KTiInF₆ (P1, no. 1) | ML-r2SCAN+U | formation energy: -3.2 eV/atom
Na₂InBiO₄ (I4̄, no. 82) | ML-r2SCAN | formation energy: -1.5 eV/atom
PdAl₃O₆H₂ (P3̄m1, no. 164) | ML-r2SCAN+rVV10 | formation energy: -2.4 eV/atom
YbHfNb₂Ga₂Pd₂ (P3̄m1, no. 164) | ML-r2SCAN | formation energy: -0.5 eV/atom
AlPaO₄ (I4/mcm, no. 140) | ML-r2SCAN | formation energy: -3.5 eV/atom
Ta₄Nb₆CrFeGe₄ (P4/mmm, no. 123) | ML-r2SCAN | formation energy: -0.3 eV/atom
Ti₃Co₂₀B₆ (Cm, no. 8) | ML-r2SCAN | formation energy: -0.3 eV/atom
NaPO₂NH (R3̄, no. 148) | ML-r2SCAN+U | formation energy: -1.7 eV/atom
Al₆Ga₅Mo₄Pt₅ (P4̄2m, no. 111) | ML-r2SCAN | formation energy: -0.6 eV/atom
Ge18F34MnN4O14 (P-1) | ML-r2SCAN+rVV10 | formation energy: -2.1 eV/atom
LaZr2Zn9 (P-3m1) | ML-r2SCAN | formation energy: -0.3 eV/atom
Ba₄FeCuMo₃As₆O₂₇ (Pc, no. 7) | ML-r2SCAN+U | formation energy: -2.0 eV/atom
ZnW(SO₄)(ONa)₂ (P2₁/m, no. 11) | ML-r2SCAN+rVV10 | formation energy: -1.9 eV/atom
Ba2AgGaO4 (P4/mmm) | ML-r2SCAN+rVV10 | formation energy: -2.2 eV/atom
Ru₃Ta₇Se₂₀ (P6₂22, no. 180) | ML-r2SCAN | formation energy: -0.8 eV/atom
Sc3NbAs4 (P63/mmc) | ML-r2SCAN | formation energy: -1.3 eV/atom
Ba₃Fe₂ThO₈ (P3̄m1, no. 164) | ML-r2SCAN+U | formation energy: -2.8 eV/atom
Sc₂Ti₃Ge₂N₃ (Pc, no. 7) | ML-r2SCAN | formation energy: -1.5 eV/atom
Hf₈Si₁₀IrRh (P4/mmm, no. 123) | ML-r2SCAN | formation energy: -0.8 eV/atom
lanthanum(III) telluride (Pnma, no. 62) | ML-r2SCAN+rVV10 | formation energy: -1.9 eV/atom
KSc₃Ta₂W₂O₁₆ (P2/c, no. 13) | ML-HSE06 | formation energy: -2.9 eV/atom
ordered In₀.₈Ga₀.₂As (Cmc2₁, no. 36) | ML-HSE06 | formation energy: -0.4 eV/atom
Eu2U4Bi12SbAs2 (I4/mmm) | ML-r2SCAN+rVV10 | formation energy: -0.5 eV/atom
Gd₃TlVBiO₁₁ (Pnma, no. 62) | ML-r2SCANh | formation energy: -2.5 eV/atom
Hf3OTb (R3c) | ML-r2SCAN | formation energy: -1.1 eV/atom
La₃Pd₂ (P1, no. 1) | ML-r2SCAN+rVV10 | formation energy: -0.7 eV/atom
Li₂UAg₂S₅ (P2₁3, no. 198) | ML-r2SCAN | formation energy: -1.1 eV/atom
SrCaSi2 (Pmc21) | ML-r2SCAN | formation energy: -0.6 eV/atom
Sr₈Pt₇HfTe₈O₄₈ (P312, no. 149) | ML-r2SCAN | formation energy: -1.7 eV/atom
ordered Zr₀.₂₅Ti₀.₇₅Mn₃ (Pm3̄m, no. 221) | ML-r2SCAN | formation energy: 0.0 eV/atom
Na₄Pt₅H₂ (P3m1, no. 156) | ML-r2SCAN+rVV10 | formation energy: -0.3 eV/atom
NaSbTeO6 (P-1) | ML-r2SCAN | formation energy: -1.5 eV/atom